Estimates for ideal, clean interfaces

Compound, Functional, Remark, Interfacial work of separation [J/m^2]
P4/mmm CuAu(001)/R-3m Cs₂O(10-14), estimated r2SCAN+rVV10, this method failed a lab check: work of separation, 0.65
P2₁/c Mg₃P₂O₈(011)/Pbca HfO₂(011), estimated r2SCAN+rVV10, -, 1.58
Fm-3m TaN(100)/R-3m KLaO₂(0001), estimated r2SCAN+rVV10, this method failed a lab check: work of separation, 0.29
Au(001) deposited on PdCoO₂(01−12), estimated r2SCAN+rVV10, "this method has passed no lab check, and failed one on pairs that react", 1.56